ML-r²SCAN+rVV10 on a learned potential's paths predicts that Rb diffusion via vacancies in RbPd₂O₃ [No. 166] (ion charge: 2, path: the easiest) has an E_mig of 0.74 eV.
ML-HSE06 on a learned potential's paths gives Na migration by the vacancy mechanism in Na8TaNb7O24 [R3] (charge: 1, path: the easiest) an E_mig of 1.08 eV.
ML-r²SCAN on a learned potential's paths gives F diffusion via vacancies in Rb₂Ir₂(SO₃)₃F₂ [No. 8] (ion charge: -1, path: the easiest) an E_mig of 1.03 eV.
ML-r²SCAN on a learned potential's paths predicts that S diffusion via vacancies in Mo₄S₇ [No. 6] (path: the easiest) has an E_mig of 1.48 eV.
ML-r²SCAN on a learned potential's paths predicts that interstitial Y diffusion in Y₂Ti [No. 62] (path: the easiest) has an E_mig of 0.29 eV.
ML-r²SCAN on a learned potential's paths predicts that interstitial O diffusion in wüstite (iron(II) oxide) (path: the easiest) has an E_mig of 0.60 eV.
ML-r²SCAN on a learned potential's paths predicts that B migration by the vacancy mechanism in Rh4Al3B2 [P4/mmm] (path: the easiest) has an E_mig of 1.51 eV.
ML-HSE06 on a learned potential's paths predicts that O diffusion via vacancies in calcium niobium oxynitride [No. 14] (ion charge: -2, path: the easiest) has an E_mig of 0.86 eV.
ML-r²SCAN on a learned potential's paths predicts that interstitial Si diffusion in Zr₃Zn₂Si₃ [No. 63] (path: the easiest) has an E_mig of 1.17 eV.
ML-r²SCAN on a learned potential's paths gives O diffusion via vacancies in Be₂CoO₃ [No. 15] (ion charge: -2, path: the easiest) an E_mig of 1.67 eV.
ML-r²SCAN+rVV10 on a learned potential's paths gives Pd diffusion via vacancies in Pd(TaO₃)₂ [No. 14] (ion charge: 2, path: the easiest) an E_mig of 2.06 eV.
ML-r²SCAN+rVV10 on a learned potential's paths gives interstitial Se diffusion in Co₃Se₂ [No. 39] (ion charge: -2, path: the easiest) an E_mig of 0.68 eV.
ML-HSE06 on a learned potential's paths predicts that Sr diffusion via vacancies in SrNbVO₆ [No. 18] (ion charge: 3, path: the easiest) has an E_mig of 1.82 eV.
ML-r²SCAN on a learned potential's paths predicts that interstitial Rh diffusion in LiRhIn₄ [No. 140] (path: the easiest) has an E_mig of 0.79 eV.
ML-r²SCAN on a learned potential's paths predicts that N migration by the vacancy mechanism in Hf2CN [P4/mmm] (path: the easiest) has an E_mig of 3.97 eV.
ML-r²SCAN on a learned potential's paths gives Ga migration by the interstitial mechanism in Ga3VO7 [C2] (charge: 2, path: the easiest) an E_mig of 0.80 eV.
ML-r²SCAN on a learned potential's paths gives interstitial Zn diffusion in zinc sulfide [No. 216] (ion charge: 2, path: the easiest) an E_mig of 0.67 eV.
ML-r²SCAN on a learned potential's paths gives N diffusion via vacancies in Nb₅N₆ [No. 193] (path: the easiest) an E_mig of 3.56 eV.
ML-r²SCAN+rVV10 on a learned potential's paths predicts that interstitial Rb diffusion in KRbTe [No. 129] (ion charge: 1, path: the easiest) has an E_mig of 0.21 eV.
ML-r²SCAN+rVV10 on a learned potential's paths gives Se diffusion via vacancies in Ba₂HfSe₄ [No. 139] (ion charge: -2, path: the easiest) an E_mig of 0.71 eV.
ML-HSE06 on a learned potential's paths predicts that B migration by the interstitial mechanism in B4AsP3 [P-43m] (charge: 3, path: the easiest) has an E_mig of 0.79 eV.
ML-HSE06 on a learned potential's paths gives Co diffusion via vacancies in Y₂CoVN₄ [No. 5] (ion charge: 1, path: the easiest) an E_mig of 1.95 eV.
ML-r²SCAN+U on a learned potential's paths gives interstitial Sr diffusion in Sr₂MnO₄ [No. 142] (ion charge: 2, path: the easiest) an E_mig of 1.00 eV.
ML-r²SCAN on a learned potential's paths predicts that Cu migration by the interstitial mechanism in La2Pd4Cu3 [Cmce] (path: the easiest) has an E_mig of 0.30 eV.
ML-r²SCAN+rVV10 on a learned potential's paths gives interstitial Mg diffusion in MgBeTe₂ [No. 160] (ion charge: 2, path: the easiest) an E_mig of 0.46 eV.
ML-r²SCAN on a learned potential's paths gives In migration by the interstitial mechanism in In(SeH)Se [Pna21] (charge: 2, path: the easiest) an E_mig of 0.52 eV.
ML-r²SCAN on a learned potential's paths gives O diffusion via vacancies in GeRu₃O₈ [No. 71] (path: the easiest) an E_mig of 1.69 eV.
ML-r²SCAN on a learned potential's paths gives interstitial Cr diffusion in CrPt₆Ag [No. 123] (path: the easiest) an E_mig of 1.09 eV.
ML-HSE06 on a learned potential's paths gives Fe diffusion via vacancies in FeCrV₄O₁₂ [No. 5] (ion charge: 1, path: the easiest) an E_mig of 1.29 eV.
ML-HSE06 on a learned potential's paths gives Ga diffusion via vacancies in ZnGaIO₆ [No. 150] (ion charge: 2, path: the easiest) an E_mig of 1.98 eV.
ML-r²SCAN on a learned potential's paths gives interstitial Bi diffusion in Bi₂Fe₂O₅ [No. 62] (ion charge: 3, path: the easiest) an E_mig of 0.61 eV.
ML-r²SCAN on a learned potential's paths gives Rb diffusion via vacancies in RbAmCr₂O₈ [No. 119] (ion charge: 1, path: the easiest) an E_mig of 1.31 eV.